* BaMg₂P₂ [P3̄m1], La atom occupying a Ba lattice site (La(Ba)): ML-r2SCAN+rVV10 with HSE06 band edges (remark: further charges may be stable) transition level above valence band (+1/0) 1.8 eV
* AgScSrTe₃ [Cmcm]: ML-r2SCAN+rVV10 hole mass 0.4 m_e
* LiYInNbN4 [I-4]: ML-r2SCAN bulk modulus 104 GPa
* Ba(110) on Ti-ended Ti2SnC(0001) (211 MAX structure): ML-r2SCAN+rVV10 (remark: this method failed a lab check) work of separation 1.9 J/m²
* Rh₂S₂Sc₇ [Imm2]: ML-r2SCAN bulk modulus 92 GPa
* In₀.₆₂₅Al₀.₃₇₅P₀.₃₇₅Sb₀.₆₂₅/InP heterostructure grown on InP(001): ML-HSE06 with spin–orbit coupling (remark: this method failed a lab check) hole barrier from the first layer into the second 0.9 eV
* FeScTcZn [F4̄3m]: ML-r2SCAN plasma frequency 3.2 eV
* AsKNiO₄ [Pnma]: ML-r2SCAN+U (remark: without LO-TO splitting) highest zone-center phonon frequency 903 cm-1
* Cu(110)/1L MoSi₂N₄ contact: ML-r2SCAN+rVV10 with HSE06 band edges (remark: this method failed a lab check) electron barrier 0.0 eV
* amorphous 32.5Al₂O₃-46.4SiO₂-21.2CaO (mol%): ML-r2SCAN+rVV10 (remark: a learned potential made the glass) formation energy -3.2 eV/atom
* Im-3m Mo(100) on Pnma Sb2Se3(100): ML-r2SCAN+rVV10 (remark: this method failed a lab check) work of separation 2.9 J/m²
* CuSiS3 [C2/m], (10-1) surface: ML-r2SCAN+rVV10 surface energy 0.2 J/m2